* Mg2Ti15Ga7N9 (Cmcm), neutral N vacancy, N-rich: ML-DFT-r2SCAN defect formation enthalpy ΔH_f 3.82 eV
* MoGeSi (Pnma, No. 62), neutral Ge vacancy (V_Ge), under germanium-rich conditions: ML-DFT-r2SCAN defect formation enthalpy ΔH_f 1.78 eV
* PrPdSn2 (Cmcm), neutral Sn vacancy, Sn-rich: ML-DFT-r2SCAN defect formation enthalpy ΔH_f 1.23 eV
* NbScCa₂O₆ (C2/m, No. 12), neutral Ca vacancy (V_Ca), under calcium-rich conditions: ML-DFT-r2SCAN defect formation enthalpy ΔH_f 9.68 eV
* Sn₃AgRb (I4mm, No. 107), neutral Rb vacancy (V_Rb), under rubidium-rich conditions: ML-DFT-r2SCAN defect formation enthalpy ΔH_f 1.98 eV
* ZnZr₂N (P6₃/mmc, No. 194), neutral N vacancy (V_N), under nitrogen-rich conditions: ML-DFT-r2SCAN defect formation enthalpy ΔH_f 4.61 eV
* RbSb₂Se₄ (P1̄, No. 2), neutral Se vacancy (V_Se), under selenium-rich conditions: ML-r2SCAN+rVV10 defect formation enthalpy ΔH_f 0.91 eV
* MgCrO (Cmce, No. 64), neutral Mg vacancy (V_Mg), under magnesium-rich conditions: ML-DFT-r2SCAN defect formation enthalpy ΔH_f 1.67 eV
* Ga₄CdAs₄S (Cm, No. 8), neutral Cd vacancy (V_Cd), under cadmium-rich conditions: ML-r2SCAN+rVV10 defect formation enthalpy ΔH_f 2.33 eV
* Cu₂CdGeSe₂S₂ (I4̄2m, No. 121), neutral Cd vacancy (V_Cd), under cadmium-rich conditions: ML-DFT-r2SCAN defect formation enthalpy ΔH_f 1.77 eV
* Li₆Si₂Ge₃S₆O₇ (Cmc2₁, No. 36), neutral O vacancy (V_O), under oxygen-rich conditions: ML-DFT-r2SCAN defect formation enthalpy ΔH_f 3.93 eV
* Co₁₁Si₅ (Pm3̄m, No. 221), neutral Si vacancy (V_Si), under silicon-rich conditions: ML-DFT-r2SCAN defect formation enthalpy ΔH_f 2.15 eV
* CuAuLa (Pnma, No. 62), neutral La vacancy (V_La), under lanthanum-rich conditions: ML-DFT-r2SCAN defect formation enthalpy ΔH_f 2.93 eV
* Mg₄SiN₄ (Cmcm, No. 63), neutral N vacancy (V_N), under nitrogen-rich conditions: ML-DFT-r2SCAN defect formation enthalpy ΔH_f 4.16 eV
* TiGeO3 (I4/m), neutral Ti vacancy, Ti-rich: ML-r2SCAN+U defect formation enthalpy ΔH_f 9.56 eV
* MnCa₅N₅ (Pbcm, No. 57), neutral N vacancy (V_N), under nitrogen-rich conditions: ML-DFT-r2SCAN defect formation enthalpy ΔH_f 2.18 eV